Learned estimates of DFT results for real and hypothetical materials.

- ZnTi4N5 (Immm), neutral N vacancy, N-rich: ML-r2SCAN meta-GGA E_f 2.25 eV
- rhombohedral Y₃NdO₆ (R3̄, rhombohedral), v_O⁰, O-rich: ML-r2SCAN meta-GGA E_f 6.94 eV
- triclinic Cd₂InBPb₆O₁₇ (P1̄, triclinic), v_Cd⁰, Cd-rich: ML-r2SCAN+U E_f 5.86 eV
- orthorhombic NaNiSn (Pnma, orthorhombic), v_Na⁰, Na-rich: ML-r2SCAN meta-GGA E_f 0.98 eV
- CuMgTeSe3O10 (P-1), neutral O vacancy, O-rich: ML-r2SCAN+U E_f 2.12 eV
- Sr2PaP3 (Fddd), neutral Pa vacancy, Pa-rich: ML-r2SCAN meta-GGA E_f 6.92 eV
- Ag2Cr2SeS3 (C2), neutral Ag vacancy, Ag-rich: ML-r2SCAN meta-GGA E_f 0.56 eV
- RbSc5S8 (C2/m), neutral S vacancy, S-rich: ML-r2SCAN meta-GGA E_f 4.18 eV
- tetragonal Sc₂Ti₃Si₄ (P4₁2₁2, tetragonal), v_Sc⁰, Sc-rich: ML-r2SCAN meta-GGA E_f 3.71 eV
- CsSi6N4 (P1), neutral N vacancy, N-rich: ML-r2SCAN meta-GGA E_f 4.51 eV
- TiHf7O16 (Immm), neutral Hf vacancy, Hf-rich: ML-r2SCAN meta-GGA E_f 15.75 eV
- tetragonal FePt₄ (I4/mmm, tetragonal), v_Pt⁰, Pt-rich: ML-r2SCAN meta-GGA E_f 1.03 eV